Machine-learning estimates, not calculations

Task: estimate the estimated HSE06 result for the Ca_Al-Si_O complex in α-Al2O3 (R-3c).
Answer: association energy for Ca_Al(-1) + Si_O(0) → Ca_Al–Si_O(-1) 0.5 eV

Task: estimate the ML-HSE06 result for the nearest-neighbour pair of C occupying one Si site and one P atom in place of a host Si atom in zircon-type HfSiO4.
Answer: E_B (neutral) 0.89 eV

Task: estimate the estimated HSE06 result for the Mg_Al-Cl_i complex in wurtzite AlN.
Answer: binding energy in the neutral charge state 3.61 eV

Q: What does ML-estimated HSE06 give for the 1NN complex of the Lu_Si substitutional defect with one Li atom in place of a host Si atom in beta-Si3N4?
A: The energy lowering upon pairing, Li_Si(0) + Lu_Si(0) → Li_Si–Lu_Si(0) is 1.65 eV.

Task: estimate the ML-HSE06 result for Mg replacing a Ga atom next to a K interstitial in wurtzite GaN.
Answer: binding energy at E_F = the valence band's top 0.54 eV

Q: What does estimated HSE06 give for P at a site normally held by Hf adjacent to Mn on the Hf sublattice in polar orthorhombic HfO2 (Pca21)?
A: The binding energy with pair and constituents neutral is 2.82 eV.

Task: estimate the estimated HSE06 result for Ge substituting for In with the Mn_i defect as its nearest neighbour in bixbyite In2O3.
Answer: Fermi-level-dependent binding energy at mid-gap -0.31 eV

Q: What does ML-estimated HSE06 give for Ga on C's site next to interstitial Be in 4H-SiC?
A: The pair binding energy for a Fermi level at the valence band's top is 0.21 eV.

Task: estimate the ML-HSE06 result for the Hf_Zn-Sr_Zn complex in zinc-blende ZnS.
Answer: complex binding energy, Hf_Zn(+1) + Sr_Zn(0) → Hf_Zn–Sr_Zn(+1) 0.14 eV

Q: What does ML-predicted HSE06 give for the C_O-P_O complex in argutite (GeO2)?
A: The binding energy (positive if they attract) (between neutral defects) is 2.08 eV.

Q: What does estimated HSE06 give for a Ti_Ga substitution beside Ga at an As site in zinc-blende GaAs (F-43m)?
A: The binding energy when E_F lies at the conduction band's bottom is 0.4 eV.

Q: What does ML-predicted HSE06 give for the nearest-neighbour pair of substitutional C on the As site and O occupying one As site in CuAu-type InGaAs2 (an ordered alloy)?
A: The binding energy in the neutral charge state is 0.93 eV.

Q: What does ML-predicted HSE06 give for the Be_Ga substitutional defect and an extra Be atom between lattice sites on neighbouring sites in cubic GaP?
A: The Fermi-level-dependent binding energy at mid-gap is 1.35 eV.

Task: estimate the surrogate HSE06 result for a complex of a K interstitial and an extra, interstitial K atom in α-quartz SiO2.
Answer: pair binding energy at total charge +2 -0.95 eV

Task: estimate the ML-predicted HSE06 result for Mg on Sr's site next to interstitial Fe in tetragonal SrTiO3.
Answer: neutral-state association energy 0.27 eV

Task: estimate the ML-predicted HSE06 result for a nearest-neighbor pair of silicon in place of one aluminum atom and hafnium substituting for aluminum in zinc-blende AlAs.
Answer: pair binding energy at total charge +2 -0.29 eV

Task: estimate the estimated HSE06 result for selenium at a silicon site paired with a hydrogen interstitial in silicon.
Answer: pair binding energy (Se_Si(0) + H_i(+1) → Se_Si–H_i(+1)) 1.77 eV

Q: What does ML-estimated HSE06 give for a vacant O site next to interstitial Cu in β-Ga2O3?
A: The binding energy at E_F = the conduction band's bottom is 1.03 eV.

Q: What does ML-predicted HSE06 give for an iodine atom occupying an oxygen site next to a chlorine interstitial in rutile TiO2?
A: The binding energy (positive if they attract) (I_O(+1) + Cl_i(-1) → I_O–Cl_i(0)) is 0.16 eV.

Task: estimate the ML-HSE06 result for the O_i defect in the first coordination shell of an interstitial Li atom in bixbyite Y2O3.
Answer: pair binding energy at total charge -1 0.79 eV

Task: estimate the ML-HSE06 result for the 1NN complex of interstitial O with Si at a site normally held by Zr in Hf0.5Zr0.5O2 in hafnia's polar orthorhombic form, with Hf and Zr in alternate (001) planes.
Answer: binding energy when E_F lies at mid-gap 0.88 eV

Task: estimate the ML-predicted HSE06 result for Cr at an interstitial site immediately neighbouring a single Ba atom replacing Be in bromellite (BeO).
Answer: E_B (neutral) 0.79 eV

Task: estimate the estimated HSE06 result for the Cu_i defect paired with B occupying one Ge site at nearest-neighbour distance in germanium.
Answer: binding energy (positive if they attract) (B_Ge(-1) + Cu_i(+1) → B_Ge–Cu_i(0)) 0.39 eV

Task: estimate the surrogate HSE06 result for Sc on the In sublattice and Nb occupying one In site on neighbouring sites in zinc-blende InP.
Answer: energy released by the reaction Nb_In(+1) + Sc_In(0) → Nb_In–Sc_In(+1) 0.04 eV

Q: What does ML-predicted HSE06 give for one Sn atom in place of a host C atom paired with one Co atom in an interstitial position at nearest-neighbour distance in diamond?
A: The binding energy (positive if they attract) (between neutral defects) is 0.3 eV.

Q: What does surrogate HSE06 give for the first-neighbour pair formed by interstitial N and a vacant O site in sinoite (Si2N2O)?
A: The binding energy (positive if they attract) (Fermi level at the valence band's top) is 0.44 eV.

Q: What does ML-estimated HSE06 give for substitutional Si on the B sublattice next to a C interstitial in cubic BN?
A: The binding energy of the 0 complex is 1.8 eV.

Q: What does estimated HSE06 give for Ta on Zr's site next to Zn on Zr's site in monoclinic ZrO2 (P21/c)?
A: The binding energy (positive if they attract) (Fermi level at mid-gap) is 0.58 eV.